Surrogate-model predictions for real and hypothetical materials.

Cr3B7O13Ta (F-43c), absolute temperature 300 K; ML-r2SCAN+U; isotopically pure lattice thermal conductivity: 5.9 W/(m K)
Ra3Zr14ZnO32 (P21); ML-r²SCAN; mean lattice thermal conductivity with one isotope of each element at 300 K by the Boltzmann equation in r2SCAN: 2.28 W/(m K)
LiUN2 (I41/amd), absolute temperature 300 K; ML-r²SCAN; isotopically pure lattice thermal conductivity: 10.7 W/(m K)
ordered BeSn0.5Si0.5As2 (I-4); ML-r²SCAN; mean lattice thermal conductivity with one isotope of each element at 300 K by the Boltzmann equation in r2SCAN: 38 W/(m K)
Nd3CuGeS7 (P63), temperature: 300; ML-r2SCAN+rVV10; mean lattice thermal conductivity with one isotope of each element at 300 K by the Boltzmann equation in r2SCAN: 2.84 W/(m K)
Ni2MnTeO6 (C2/c), at 300 K; ML-r2SCAN+U; isotopically pure lattice thermal conductivity: 9.7 W/(m K)
DyGa3(BO3)4 (R32), absolute temperature 300 K; ML-r²SCAN; isotopically pure lattice thermal conductivity: 5.1 W/(m K)
NaCs2InAs2 (Ibam), temperature: 300; ML-r2SCAN+rVV10; mean lattice thermal conductivity with one isotope of each element at 300 K by the Boltzmann equation in r2SCAN: 1.17 W/(m K)